Surrogate-model predictions

| compound | functional | remark | ideal work of separation [J/m^2] |
|---|---|---|---|
| C2/m Nb2Se(001) on P213 RhSi(110) | ML-r2SCAN+rVV10 | - | 1.42 |
| rhombohedral Ga₂O₃(101̄1) on a cubic CaO(100) substrate | ML-r2SCAN+rVV10 | - | 1.2 |
| tetragonal ZnF₂(100) on a trigonal BiPO₄(101̄0) substrate | ML-r2SCAN+rVV10 | - | 0.8 |
| R-3m AgInO2(01-12) on I41/a CaWO4(112) | ML-r2SCAN+rVV10 | - | 0.77 |
| Pt(001) on MgAl2O4(001) (spinel structure) | ML-r2SCAN+rVV10 | this method failed a lab check: a work of adhesion's change between two substrates | 1.13 |
| I4/mmm TiAl3(001) on I41/a SrZnF4(101) | ML-r2SCAN+rVV10 | this method failed a lab check: work of separation | 1.54 |
| cubic ZrRh₃(100) on a hexagonal VP(101̄0) substrate | ML-r2SCAN+rVV10 | - | 4.33 |
| perovskite Ti₃AlC(100) on a CrB-type TaB(001) substrate | ML-r2SCAN+rVV10 | - | 4.4 |
| Fd-3m YNi2(100) on I4/m Zr5Te4(100) | ML-r2SCAN+rVV10 | - | 1.8 |
| I4/mcm Mo5Si3(100) on Pnma Sr2Si(100) | ML-r2SCAN+rVV10 | this method failed a lab check: work of separation | 2.08 |
| orthorhombic Nb₂B₃(111) on a NaTl-type LiGa(111) substrate | ML-r2SCAN+rVV10 | - | 2.1 |
| Ba(110) on HfSi2(101) (C49 structure) | ML-r2SCAN+rVV10 | this method has passed no lab check, and failed one on pairs that react | 1.79 |